Crystal & Symmetry & Functional & Cohesive energy per atom [eV per atom] \\
\hline
BeGa2Ag2GeTe9 & #82 & ML-DFT-r2SCAN & 2.8 \\
MgNbTe5 & #2 & ML-r2SCAN+rVV10 & 3.5 \\
Ti2PN & #166 & ML-DFT-r2SCAN & 5.9 \\
Na3CdSbO5 & #2 & ML-DFT-r2SCAN & 3.8 \\
YLa2IrO8 & Cmmm & ML-DFT-r2SCAN & 6.0 \\
CsLi4H5 & R-3m & ML-DFT-r2SCAN & 2.2 \\
Al5V2CrCo4Si & #12 & ML-DFT-r2SCAN & 4.5 \\
Ba2NiCu3Al4 & P-4m2 & ML-DFT-r2SCAN & 3.7 \\
Na2LiY3HfS8 & #24 & ML-DFT-r2SCAN & 5.1 \\
Y2Cd2FeSbTeO12 & #14 & ML-DFT-r2SCAN & 5.0 \\
Ca4LaY3Ni16 & #216 & ML-DFT-r2SCAN & 4.4 \\
CeRuZr5 & #71 & ML-DFT-r2SCAN & 5.7 \\
CaTi2O5 & #2 & ML-DFT-r2SCAN & 6.6 \\
La6Al6Ge36Sb11 & #164 & ML-DFT-r2SCAN & 4.0 \\
Li7Mg6B3S16 & Cmmm & ML-DFT-r2SCAN & 3.9 \\
Sc11Mg9Ag4 & Cmmm & ML-DFT-r2SCAN & 3.1 \\
ZrZnAsN3 & #166 & ML-r2SCAN+rVV10 & 4.9 \\
Tb2O2S & P-3m1 & ML-DFT-r2SCAN & 6.9 \\
Lu3Pd4Zn2 & R-3m & ML-DFT-r2SCAN & 4.4 \\
Au2MgCr & #6 & ML-DFT-r2SCAN & 3.3 \\
SrPSnF7 & Pmmm & ML-DFT-r2SCAN & 4.5 \\
Ba2Ho5Al2Ir18 & #156 & ML-DFT-r2SCAN & 6.6 \\
Tl3Na(O2)4 & I-42m & ML-DFT-r2SCAN & 3.0 \\
La7Si14Ge7Ir5Ru7 & #12 & ML-DFT-r2SCAN & 5.8 \\
Ru3SeS5 & P212121 & ML-DFT-r2SCAN & 4.7 \\
Ti6Co5Mo12Rh10 & #2 & ML-DFT-r2SCAN & 5.6 \\
LiNb3O6F3 & #5 & ML-DFT-r2SCAN & 6.2 \\
Ac2GaSe & #12 & ML-r2SCAN+rVV10 & 4.7 \\
Li5Ir4 & #12 & ML-DFT-r2SCAN & 4.2 \\
KCsZn2F6 & #146 & ML-DFT-r2SCAN & 3.7 \\
LiLaW2O8 & #15 & ML-DFT-r2SCAN & 6.4 \\
YIrAuZr & F-43m & ML-r2SCAN+rVV10 & 6.2 \\